Properties predicted by machine learning for materials that may not exist (not first-principles results).

Q: What does ML-r2SCAN on a learned potential's paths give for O migration by the vacancy mechanism in HfTi3O8 (P1) (charge: -2, path: the easiest)?
A: The diffusion energy barrier is 0.70 eV.